Rough figures, taken from calculations and perturbed at random

[approximate HSE06] Si2N2O (space group Cmc21), nearest-neighbour configuration of a vacancy on the N sublattice and the H_i defect (remark: v_N–H_i(0) can rearrange into a lower defect; v_N–H_i can rearrange into a lower defect): position of the 0/-2 level above the VBM = 4.91 eV
[approximate HSE06] monoclinic HfO2 (space group P21/c), substitutional W on the Hf sublattice next to interstitial H: +1/0 charge-state transition energy above the VBM = 3.45 eV
[approximate HSE06] zinc-blende GaAs (space group F-43m), vacant As site next to an empty Ga lattice site: thermodynamic 0/-2 level above the valence band = 0.32 eV
[approximate r2SCAN] In2O3 (space group Ia-3), Ca migration by the vacancy mechanism, bixbyite, on In's site, paired with a vacancy of In, charge -4 (remark: The guest and the vacancy have formal charges of one sign, so they may repel, and be kept together only by the definition): kinetic barrier to long-range diffusion (in all three dimensions) = 2.06 eV